Approximate values: calculated results with some random noise added.

In the approximate HSE06 description of interstitial Na at the Si0.5Ge0.5/Si(111) interface (areal density 1.95 × 10¹⁴ cm⁻²) (remark: the alloy is an ordered stand-in), the E_seg (from bulk Si) is about -0.29 eV.
The electron barrier from Zn0.75Cd0.25S0.75Te0.25 into Hg0.5625Zn0.125Mg0.3125S0.875Se0.125 for the Zn0.75Cd0.25S0.75Te0.25/Hg0.5625Zn0.125Mg0.3125S0.875Se0.125 heterojunction on a (001) GaAs substrate, according to approximate HSE06+SOC, is about -0.96 eV.
For Ge on Ga's site next to a vacancy of Ga in beta-Ga2O3 (C2/m) (remark: v_Ga can rearrange into a lower defect), approximate HSE06 gives the pairing energy (neutral defects, > 0 is attractive) as 3.07 eV.
With exchange and correlation described by approximate r2SCAN, the formation energy of a vacancy for aluminum-vacancy-assisted migration of aluminum-site tungsten in Al (aluminum) is about 0.94 eV.
If you need the three-dimensional diffusion barrier (upper limit) for He_i diffusion in AlN (aluminum nitride) (net charge 0), approximate r2SCAN gives 2.24 eV.
In the approximate HSE06 description of a silicon-on-hafnium antisite next to titanium replacing hafnium (Si_Hf–Ti_Hf) in hafnon (hafnium silicate), the pairing energy (neutral defects, > 0 is attractive) is -0.24 eV.
According to approximate HSE06+SOC, the electron barrier from Si0.71875Ge0.28125 into Si0.96875Ge0.03125 for the Si1−xGex (x = 0.28125)/Si1−xGex (x = 0.03125) heterojunction on a (001) Si substrate equals -0.2 eV.
Turning to a largely disordered Ba3Re/a-HfO2 stack, with 7 interfacial O atoms per nm² (remark: a learned potential made the glass), the approximate r2SCAN work of separation W_sep without relaxation amounts to 2.79 J m-2.
Approximate HSE06 (VASP, unrelaxed, k points: 2, spin orbit: False) predicts the ΔSBH for electrons for Sb substituting for Si in plane 1 (site 1, 4 Si neighbors) at the a-Pt0.50Si0.50/Si interface, sample 1 to be about -0.52 eV.
Turning to Ag_i diffusion in wurtzite beryllium oxide (P6_3mc, hexagonal, singly positive) (remark: In r2SCAN a form with the displaced host atom further from the guest, or the host further rearranged, lies up to 0.2 eV below the lowest compact form), the approximate r2SCAN three-dimensional diffusion barrier (upper limit) amounts to 1.10 eV.
If you need the electron barrier from WSe2 into Mo0.75W0.25S2 for the MoxW1−xS2 (x = 0.75)/WSe2 vdW heterojunction, approximate r²SCAN+rVV10 with HSE06 band edges gives about -0.44 eV.
For S on C's site next to a vacancy of C in 4H-SiC (P63mc), the trap depth Ec − Et (2+/1+) expected from approximate HSE06 is about 1.4 eV.
This section concerns interstitial F at the Si0.5Ge0.5/Si(111) interface (areal density 1.95 × 10¹⁴ cm⁻²) (remark: the alloy is an ordered stand-in), whose dopant energy difference (Si0.5Ge0.5 interior minus Si interior) in approximate HSE06 is 0.1 eV.
Evaluating the trap level Et − Ev (0/1−) for a carbon-on-silicon antisite next to magnesium replacing silicon (C_Si–Mg_Si) in 4H-silicon carbide (P6_3mc, hexagonal) with approximate HSE06 gives about 0.51 eV.
Approximate r²SCAN+rVV10 with HSE06 band edges | the rhombohedral BiFeO3 (11-20)/cubic K2Te (110) heterojunction | hole barrier from BiFeO3 into K2Te | about -0.8 eV
